Surrogate-model predictions

corundum (Al2O3), Mo on Al's site next to Y on Al's site by ML-HSE06 → binding energy of the pair in charge state +3 0.21 eV
4H-SiC, O_C substitution next to a Te atom occupying a Si site by ML-predicted HSE06 → binding energy, neutral complex from neutral partners 2.26 eV
wurtzite GaN, Cl atom at an interstitial site beside a V_Ga vacancy by ML-estimated HSE06 → equilibrium binding energy at the valence band's top 2.33 eV
HfZrO4 (Pc), interstitial Cu atom adjacent to Cu on the Hf sublattice, an ordered alloy by surrogate HSE06 → binding energy (positive if they attract) (Cu_Hf(-2) + Cu_i(+1) → Cu_Hf–Cu_i(-1)) 1.6 eV